Calculated results with some random noise added

{"compound": "monoclinic HfO2", "system": "single Sn atom replacing Hf and one C atom in place of a host O atom side by side", "method": "approximate HSE06", "remark": "the host may rearrange around C_O–Sn_Hf(+6); C_O–Sn_Hf(+6) may not be converged; the host may rearrange around C_O(+6); C_O(+6) may not be converged", "energy gain upon C_O(+6) + Sn_Hf(0) → C_O–Sn_Hf(+6) [eV]": -0.6}